| Formula | Symmetry | Theory | Imaginary part of the relative permittivity at 633 nm |
|---|---|---|---|
| Sr2PdAg3In4 | P-4m2 | ML-r2SCAN meta-GGA | 9.9 |
| Y3Pt2AuZn3 | P-62m | ML-r2SCAN meta-GGA | 15.3 |
| Ba2InGe2As4 | C2/m | ML-r²SCAN+rVV10 | 10.8 |
| SiGe3Ru9S3 | I4/mmm | ML-r2SCAN meta-GGA | 19.8 |
| Zr4CuGa | Cccm | ML-r2SCAN meta-GGA | 21.9 |
| Mg3Pd2Pt | P-3m1 | ML-r2SCAN meta-GGA | 10.3 |
| CaRh2In2 | P2_1/m | ML-r2SCAN meta-GGA | 16.3 |
| Y2Al3Sn | P63/mmc | ML-r2SCAN meta-GGA | 29.0 |